Estimates for ideal, clean interfaces

Task: estimate the ML-estimated r²SCAN+rVV10 result for Pnma HfSi(210) on P-3m1 Rb2PtC2(10-10) (remark: this method failed a lab check: work of separation).
Answer: work of separation 0.43 J/m²

Task: estimate the ML-estimated r²SCAN+rVV10 result for P63/mmc Be(0001) on Fm-3m LaN(100) (remark: this method failed a lab check: work of separation).
Answer: work of separation 1.65 J/m²

Q: What does ML-estimated r²SCAN+rVV10 give for I4/mmm In(110) on Pbcn V2C(111)?
A: The work of separation is 2.55 J/m².

Task: estimate the ML-estimated r²SCAN+rVV10 result for Ir(100) grown on SrS<sub>2</sub>(112) (remark: this method failed a lab check: work of separation).
Answer: work of separation 2.61 J/m²

Task: estimate the ML-estimated r²SCAN+rVV10 result for Pnma SrZnO2(001) on P-3m1 Ba5Ta4O15(0001).
Answer: work of separation 0.72 J/m²

Q: What does ML-estimated r²SCAN+rVV10 give for P63/mmc Ti2InN(0001) on P6/mmm LaGa2(0001)?
A: The work of separation is 3.68 J/m².

Task: estimate the ML-estimated r²SCAN+rVV10 result for the Ni(111)/ZrSi<sub>2</sub>(001) interface (remark: this method has passed no lab check, and failed one on pairs that react).
Answer: work of separation 3.97 J/m²

Task: estimate the ML-estimated r²SCAN+rVV10 result for V<sub>3</sub>B<sub>2</sub>(110) grown on Ru(10-10).
Answer: work of separation 5.97 J/m²

Task: estimate the ML-estimated r²SCAN+rVV10 result for ScSb(100) grown on SrF<sub>2</sub>(110) (remark: this method failed a lab check: work of separation).
Answer: work of separation 0.53 J/m²

Task: estimate the ML-estimated r²SCAN+rVV10 result for Nb(110) grown on Ti<sub>6</sub>Ge<sub>5</sub>(110).
Answer: work of separation 3.88 J/m²

Q: What does ML-estimated r²SCAN+rVV10 give for TiRu(110) grown on VNi<sub>3</sub>(112)?
A: The work of separation is 5.16 J/m².

Task: estimate the ML-estimated r²SCAN+rVV10 result for HfTe<sub>5</sub>(010) grown on Pt(110).
Answer: work of separation 1.83 J/m²

Q: What does ML-estimated r²SCAN+rVV10 give for NbP(001) grown on LaNi<sub>2</sub>(110)?
A: The work of separation is 3.33 J/m².

Task: estimate the ML-estimated r²SCAN+rVV10 result for Cmc21 WP2(010) on Pm-3m TmMg(110).
Answer: work of separation 3.14 J/m²

Q: What does ML-estimated r²SCAN+rVV10 give for Pd(100) grown on ZrRu(100)?
A: The work of separation is 5.29 J/m².

Task: estimate the ML-estimated r²SCAN+rVV10 result for P6/mmm NbAu2(10-11) on P63/mmc BaNiO3(11-20) (remark: this method failed a lab check: work of separation).
Answer: work of separation 2.36 J/m²

Q: What does ML-estimated r²SCAN+rVV10 give for the Pb(111)/CaF<sub>2</sub>(110) interface (remark: this method failed a lab check: a work of adhesion's change between two substrates)?
A: The work of separation is 0.33 J/m².

Task: estimate the ML-estimated r²SCAN+rVV10 result for Cr(110) grown on ScB<sub>12</sub>(110).
Answer: work of separation 5.32 J/m²

Task: estimate the ML-estimated r²SCAN+rVV10 result for Hf(10-11) grown on Ag<sub>2</sub>SO<sub>4</sub>(011) (remark: this method failed a lab check: work of separation).
Answer: work of separation 2.93 J/m²

Task: estimate the ML-estimated r²SCAN+rVV10 result for NbSi<sub>2</sub>(0001) grown on Ag<sub>2</sub>BaGeS<sub>4</sub>(110) (remark: this method failed a lab check: work of separation).
Answer: work of separation 1.35 J/m²

Task: estimate the ML-estimated r²SCAN+rVV10 result for In(110) grown on Sc<sub>2</sub>Si<sub>2</sub>O<sub>7</sub>(010) (remark: this method failed a lab check: work of separation).
Answer: work of separation 0.69 J/m²

Task: estimate the ML-estimated r²SCAN+rVV10 result for InF<sub>3</sub>(10-14) grown on Y<sub>2</sub>O<sub>3</sub>(110).
Answer: work of separation 2.43 J/m²

Task: estimate the ML-estimated r²SCAN+rVV10 result for Be(0001) grown on NiSi(011).
Answer: work of separation 2.6 J/m²

Task: estimate the ML-estimated r²SCAN+rVV10 result for NbSb<sub>2</sub>(001) grown on Ti<sub>3</sub>O(0001).
Answer: work of separation 3.84 J/m²